# Surrogate-model predictions for possibly hypothetical materials (not calculations)

We ran ML-r2SCAN meta-GGA on CsAg4O3Cl2H4I (P-1) and found that its optical anisotropy Δn is 0.057.

When NiGe(CN)6 (Fm-3m) is calculated with ML-HSE06 hybrid DFT, the optical anisotropy Δn is 0.000.

We ran ML-r²SCAN and r²SCAN+rVV10 on CaBr2 (Pnnm) and found that its optical anisotropy Δn is 0.036.

When cesium calcium cadmium bromide (Cs3Ca4Cd2Br15) (P1) is calculated with ML-r²SCAN and r²SCAN+rVV10, the optical anisotropy Δn is 0.017.

We ran ML-HSE06 hybrid DFT on TlBO2 (P-1) and found that its optical anisotropy Δn is 0.149.

We ran ML-HSE06 hybrid DFT on CoSc2Se2S2 (P1) and found that its optical anisotropy Δn is 0.136.

When Ge2CaWO6 (I4/m) is calculated with ML-HSE06 hybrid DFT, the optical anisotropy Δn is 0.133.

We ran ML-r2SCAN meta-GGA on lithium yttrium scandium fluoride (Li8YScF14) (P-4n2) and found that its optical anisotropy Δn is 0.008.

We ran ML-HSE06 hybrid DFT on barium nickel oxide (BaNi4O8) (R-3m) and found that its optical anisotropy Δn is 0.978.

We ran ML-r²SCAN0, of the electrons alone, at long wavelengths on BaHf(AuO3)2 (R-3) and found that its optical anisotropy Δn is 0.469.

We ran ML-HSE06, of the electrons alone, at long wavelengths on Dy2O2Te (I4/mmm) and found that its optical anisotropy Δn is 0.297.

We ran ML-HSE06 hybrid DFT on Pb3(PaO4)2 (P2_1) and found that its optical anisotropy Δn is 0.083.

We ran ML-HSE06 hybrid DFT on magnesium cadmium sulfide (MgCd3S4) (P-43m) and found that its optical anisotropy Δn is 0.000.

We ran ML-r²SCAN and HSE06 on Zn2CrTeO8 (P-1) and found that its optical anisotropy Δn is 0.341.

When Sr4Te3Se (I-4) is calculated with ML-HSE06 hybrid DFT, the optical anisotropy Δn is 0.001.

We ran ML-r²SCAN and r²SCAN+rVV10 on Rb3Li6Zn3SbAs4 (P-6m2) and found that its optical anisotropy Δn is 0.567.

When OsO(PO4) (Pna2_1) is calculated with ML-HSE06 hybrid DFT, the optical anisotropy Δn is 0.898.

We ran ML-HSE06 hybrid DFT on barium lutetium zinc oxide (BaLu2ZnO5) (I4/mcm) and found that its optical anisotropy Δn is 0.023.

We ran ML-r²SCAN, of the electrons alone, at long wavelengths on NdPO4 (I4_1/a) and found that its optical anisotropy Δn is 0.030.

When BaZnBe2(BO3)2F2 (P-3) is calculated with ML-HSE06 hybrid DFT, the optical anisotropy Δn is 0.069.

We ran ML-HSE06, of the electrons alone, at long wavelengths on TlSI (I4_1/a) and found that its optical anisotropy Δn is 0.087.

We ran ML-r²SCAN+U and HSE06 on Zn3ScAlO6 (R3m) and found that its optical anisotropy Δn is 0.017.

When BaZn(CO3)2 (R3) is calculated with ML-r2SCAN meta-GGA, the optical anisotropy Δn is 0.188.

When sodium silver titanium oxide (NaAgTiO3) (C2/m) is calculated with ML-HSE06, of the electrons alone, at long wavelengths, the optical anisotropy Δn is 0.145.